Output of a DFT surrogate for possibly hypothetical materials (not simulated directly).

## NaLi2P (Fm-3m)
ML-HSE06 hybrid DFT results
predicted band gap: 2.03 eV

## Rb2MgTe2 (Ibam)
ML-HSE06 hybrid DFT results
predicted band gap: 3.11 eV

## Mg3NAs (P3m1)
ML-HSE06+D3 results
predicted band gap: 1.71 eV

## HgCuS (#1)
ML-HSE06 hybrid DFT results
predicted band gap: 0.60 eV

## YScNb2Bi4Ir4 (#9)
ML-HSEsol results
predicted band gap: 0.93 eV

## YCuS2 (#14)
ML-HSE06 hybrid DFT results
predicted band gap: 2.22 eV

## Cu2Hg2Te5Se (#162)
ML-HSE06 hybrid DFT results
predicted band gap: 0.00 eV

## ScTa2(P2O7)3 (#14)
ML-HSE06 hybrid DFT results
predicted band gap: 0.86 eV

## TlReO2F4 (#113)
ML-HSE06 hybrid DFT results
predicted band gap: 4.13 eV

## RaScGaO4 (#1)
ML-G0W0 with spin-orbit coupling results
predicted band gap: 5.70 eV

## Sr12PTa7O32 (#1)
ML-HSE06 hybrid DFT results
predicted band gap: 5.34 eV

## Ba4SnTeBr2 (#10)
ML-HSE06 hybrid DFT results
predicted band gap: 0.05 eV

## LaWBO6 (#4)
an ML model of an optimally tuned hybrid with spin-orbit coupling results
predicted band gap: 6.31 eV

## CsNa2In3Bi3Sb9 (#62)
ML-DD-r²SCANH with spin-orbit coupling results
predicted band gap: 0.60 eV

## LiVCr5P4O24 (#5)
ML-HSE06 hybrid DFT results
predicted band gap: 1.08 eV

## KIn(CN)4 (I41/a)
ML-HSE06 hybrid DFT results
predicted band gap: 7.45 eV

## Ba4Ga2Bi2TeO12 (P-1)
ML-HSE06 hybrid DFT results
predicted band gap: 2.73 eV

## FrW2(NO2)F14 (#205)
ML-HSE06 hybrid DFT results
predicted band gap: 5.89 eV

## CsCrGeSe2S2 (R3)
ML-HSE06 hybrid DFT results
predicted band gap: 2.15 eV

## K3Rh(NO2)6 (#166)
ML-HSE06 hybrid DFT results
predicted band gap: 4.06 eV

## Ta3SbSe6 (#182)
ML-HSE06 hybrid DFT results
predicted band gap: 0.00 eV

## Ba2NF (#160)
ML-HSE06 hybrid DFT results
predicted band gap: 2.12 eV

## Cu5CN2 (#186)
ML-HSE06 hybrid DFT results
predicted band gap: 0.04 eV

## ThSn4Se10 (P42/mnm)
ML-HSE06 hybrid DFT results
predicted band gap: 0.70 eV